Estimates from a network trained on simulations for known or invented materials

Calculations on the neutral Mg vacancy in MgCdSe2 (P-421m) (Mg-rich conditions) with ML-r2SCAN yield an energy of formation of 5.30 eV. Calculations on the neutral H vacancy in C16H12Ag2N8 (P-1) (H-rich conditions) with ML-r2SCAN+rVV10 yield an energy of formation of 1.75 eV. Calculations on a neutral O vacancy in Ba3RaTl8O8 (P3m1) (O-rich) with ML-r2SCAN+rVV10 yield an energy of formation of 3.46 eV. Calculations on the neutral O vacancy in BiMg2VO6 (Pmna) (O-rich conditions) with ML-r2SCAN yield an energy of formation of 4.38 eV. With ML-r2SCAN, we obtain for the neutral O vacancy in Pr2CaNiO6 (P21/c) (O-rich conditions) an energy of formation of 2.77 eV. Calculations on a neutral Na vacancy in Na2HgGeTe3O (Cm) (Na-rich) with ML-r2SCAN+rVV10 yield an energy of formation of 2.65 eV. With ML-r2SCAN+rVV10, we obtain for a neutral Se vacancy in MnGe2Se4 (Pnma) (Se-rich) an energy of formation of 1.82 eV. Calculations on the neutral O vacancy in RaNb2O6 (C2221) (O-rich conditions) with ML-HSE06 yield an energy of formation of 5.55 eV.